# Output of a DFT surrogate for known or invented materials

When bilayer InI3 (space group 12) is calculated with ML-r2SCAN+rVV10 (remark: this method failed a lab check), the work of separation is 0.185 J m⁻². When V2K3PSe11 (space group Cc, monoclinic) is calculated with ML-hybrid DFT (HSE06), the predicted E_g is 1.93 eV. When substitutional Br on the S site (Br_{S}) in tin disulfide (space group P-3m1, trigonal) is calculated with ML-r2SCAN+rVV10 with HSE06 band edges (remark: further charges may be stable), the ε(0/+1) − E_v is 2.18 eV. When Ru3Ni8Cu3Sc4 (space group P1, triclinic) is calculated with ML-DFT (r2SCAN), the predicted E_g is 0.00 eV. We ran ML-DFT (r2SCAN) on a (101)-oriented Co3Ag3B2 surface (space group P21, monoclinic) and found that its workfunction is 4.43 eV. We ran ML-DFT (r2SCAN) on a dilute Mo solute in Au (space group Fm-3m) and found that its solution energy relative to the elemental solute is 1.35 eV. We ran ML-r2SCAN+rVV10 with HSE06 band edges on P-31c Ti6O(10-10) on F-43m BP(110) (remark: this method failed a lab check) and found that its barrier height Φ_Bn is 1.05 eV. We ran ML-DFT (r2SCAN) on Sc3Mn2In15N20 (space group P31m) and found that its modulus of elasticity in shear is 54 GPa. When the AlN (000-1)/NbZn3 interface is calculated with ML-r2SCAN with HSE06 band edges (remark: this method failed a lab check), the barrier height Φ_Bn is 3.28 eV. We ran ML-DFT (r2SCAN) on a (112)-oriented Bi3Sn4La surface (space group P4/nmm, tetragonal) and found that its workfunction is 3.96 eV. When Pm-3n V3Sb(110) on Fd-3m ZnAl2O4(100), fit 3 is calculated with ML-r2SCAN+rVV10 with HSE06 band edges (remark: this method failed a lab check), the barrier height Φ_Bn is 2.14 eV. We ran ML-r2SCANh on Sc4In2O9 (space group P-3c1) and found that its static dielectric constant is 15.5. When AlLiGe2Se4 (space group Pmc21, orthorhombic) is calculated with ML-DFT (r2SCAN) (remark: without LO-TO splitting), the maximum zone-center phonon frequency (no LO-TO splitting) is 406 1/cm. We ran ML-DFT-PBEsol on a (01-12)-oriented Sn3O surface (space group R-3c, rhombohedral) and found that its workfunction is 4.18 eV. When monolayer MoTe2 on NbC(100) is calculated with ML-r2SCAN+rVV10, the work of adhesion W_adh for rigid separation is 0.74 J m⁻². When CsBeFeCl4 (space group P21/m) is calculated with ML-r2SCAN+rVV10, the electron band mass is 21.3 m_e.